Calculated results with some random noise added

{"formula": "wurtzite GaN", "case": "Mn occupying one Ga site as a nearest neighbour of substitutional S on the N site", "xc": "approximate HSE06", "location of ε(+2/+1) above the valence band edge [eV]": 0.56}